# Properties predicted by machine learning for possibly hypothetical materials

[ML-DFT (r2SCAN)] Zr10CuSb5 (I422) (remark: probably metallic, and in good metals electrons carry most of the heat): minimum lattice thermal conductivity = 0.79 W/mK
[ML-r2SCAN+SOC] rhombohedral Hf3Mg2Cd2S5O5 (R3m): linear spin-splitting coefficient of the conduction band = 0.085 eV Å
[ML-r2SCAN+U] BeNiSiO4 (Pnma), at 300 K: heat capacity at constant volume (Cv) = 2.8 MJ/(m³ K)
[ML-DFT (r2SCAN)] orthorhombic Sc2Cr4Ga4Si (Cmc21): Im ε_inter at ħω = 3 eV = 16